The following values are all machine-learning estimates of the named functional's results, rather than calculations or measurements. Some random noise has been added.

What does ML-predicted HSE06 hybrid DFT give for the defect-pair binding energy of the first-neighbour pair formed by an added Cl atom on top of the layer and an added Nb atom on top of the layer in single-layer MoTe2 (remark: all defects neutral)? about 0.97 eV.
The predicted best-site segregation energy for Zn substituting for Si at the interface that SiGe3(001) forms with a-SiO2 (remark: an idealized interface; a learned potential made the glass), using ML-predicted r2SCAN meta-GGA, is about -0.46 eV.
System: the Re/Si(110) heterointerface hosting a single vanadium interstitial (remark: an idealized interface); functional: ML-predicted r2SCAN meta-GGA; minimum segregation energy (interface minus semiconductor interior, at the most favourable site): -2.2 eV.
In the ML-predicted HSE06 hybrid DFT description of the Ta-Zr pair (Ta(Ga)–Zr(i)) in zincblende GaSb, the E_bind (neutral defects, energy cost of separating the pair) is about 1.5 eV.
Next is Y(0001) deposited over N impurities at 6.2e14 cm⁻² on MoN(10-10) (δ-MoN type) (remark: this method has passed no lab check, and failed one on pairs that react), where ML-predicted r2SCAN+rVV10 puts the relaxed separation energy per unit area at about 3.1 J m-2.
For the association energy (neutral pair from neutral constituents, > 0 is attractive) for the Ta-Li pair (TaSi–LiSi) in diamond cubic elemental silicon, the ML-predicted HSE06 hybrid DFT value is about 3.4 eV.
With the ML-predicted HSE06 hybrid DFT functional, the binding energy for neutral pair from neutral constituents (energy cost of separating the pair) for the strontium–ruthenium complex (Sr_Si–Ru_i) in Si works out to about 2.9 eV.
The ML-predicted HSE06 hybrid DFT prediction for the complex binding energy (positive means attraction) for neutral defects of the Zr_Sn-Ge_Sn associate in rutile SnO2 is about -0.02 eV.
For a dopant-vacancy complex of composition As3V in Si with a single Cl interstitial attached, ML-predicted HSE06 hybrid DFT gives the neutral-interstitial binding energy as 3.14 eV.
